orthorhombic ScY$_{3}$Se$_{4}$ (Cmmm) by ML-r2SCAN+rVV10 => maximum plasma energy ħω_p 5.91 eV
monoclinic Y$_{5}$Mg$_{6}$CuAgPdPb$_{3}$ (C2) by ML-r2SCAN => maximum plasma energy ħω_p 3.14 eV
orthorhombic Mo$_{3}$Rh$_{2}$Ir$_{3}$ (Immm) by ML-r2SCAN => maximum plasma energy ħω_p 6.36 eV
tetragonal Ta$_{7}$Ir$_{7}$AuSe$_{2}$ (P4/mmm) by ML-r2SCAN => maximum plasma energy ħω_p 5.10 eV
orthorhombic La$_{3}$SnO (Cmmm) by ML-r2SCAN+rVV10 => maximum plasma energy ħω_p 3.29 eV
monoclinic Ca$_{3}$Si$_{2}$C$_{2}$ (P2$_{1}$/m) by ML-r2SCAN => maximum plasma energy ħω_p 3.90 eV
monoclinic Hf$_{2}$Rb$_{4}$Ge$_{3}$N$_{3}$ (C2/c) by ML-r2SCAN => maximum plasma energy ħω_p 2.75 eV
tetragonal La$_{2}$PtGa$_{3}$Mg$_{4}$ (P-4m2) by ML-r2SCAN => maximum plasma energy ħω_p 4.10 eV
tetragonal MgAg$_{2}$Ge (P4/nmm) by ML-r2SCAN => maximum plasma energy ħω_p 5.36 eV
monoclinic IrPdLa$_{4}$ (C2/m) by ML-r2SCAN => maximum plasma energy ħω_p 3.10 eV
hexagonal MoSe (P-6m2) by ML-r2SCAN => maximum plasma energy ħω_p 4.88 eV
rhombohedral CoNi$_{3}$Cu (R3m) by ML-r2SCAN => maximum plasma energy ħω_p 7.22 eV